Estimated by a model fitted to DFT

According to surrogate r²SCAN+rVV10, Li2ZrF6(10-10)/CsPbF3(100) has a work of interfacial separation of 0.71 J m⁻².
At the surrogate r²SCAN+rVV10 level, ZnGeO3(0001)/ZnTe(111)A shows a work of interfacial separation of 0.68 J m⁻².
At the surrogate r²SCAN+rVV10 level, the NaCl(001)/Pd(111) interface (remark: this method failed a lab check: a work of adhesion's change between two substrates) shows a work of separation (WoS) of 0.59 J m⁻².
According to surrogate r²SCAN+rVV10, TaNi2(001)/ZrS3(001) (remark: this method failed a lab check: work of separation) has a work of interfacial separation of 2.33 J m⁻².
According to surrogate r²SCAN+rVV10, Fm-3m Al(100) on Fd-3m LaPt2(111) has a work of interfacial separation of 2.86 J m⁻².
At the surrogate r²SCAN+rVV10 level, ScNi2(100)/ZnSiAs2(100) (remark: this method failed a lab check: work of separation) shows a work of interfacial separation of 2.57 J m⁻².
According to surrogate r²SCAN+rVV10, the HfSiO4(100)/Ba(110) interface (remark: this method failed a lab check: a work of adhesion's change between two substrates) has a work of separation (WoS) of 0.89 J m⁻².
At the surrogate r²SCAN+rVV10 level, I4/mcm Hf2Si(211) on Pnma Nb2C(100) shows a work of interfacial separation of 3.68 J m⁻².
According to surrogate r²SCAN+rVV10, Ta2GaC(0001)/CuGaSe2(101) (remark: this method failed a lab check: work of separation) has a work of interfacial separation of 2.82 J m⁻².
At the surrogate r²SCAN+rVV10 level, CoAl(110)/CrO2(110) shows a work of interfacial separation of 2.46 J m⁻².
At the surrogate r²SCAN+rVV10 level, Fm-3m Ag(110) on C2/m Al2O3(100) (remark: this method failed a lab check: work of separation) shows a work of interfacial separation of 0.58 J m⁻².
At the surrogate r²SCAN+rVV10 level, MnPd(110)/Pd(100) shows a work of interfacial separation of 3.87 J m⁻².